These calculated values have been blurred a little, so none is exact

compound	symmetry	case	theory	remark	result
3C-SiC	F-43m, cubic	B_Si-V_Si pair	approximate HSE06 hybrid DFT	B_Si–v_Si(0) can rearrange into a lower defect; B_Si–v_Si can rearrange into a lower defect	trap level E_t − E_v (0/-) 1.28 eV
zircon (ZrSiO4)	-	N_O-N_O pair	approximate HSE06 hybrid DFT	-	pairing energy ((N_O–N_O)²⁻ from N_O⁻ + N_O⁻, positive if bound) -0.35 eV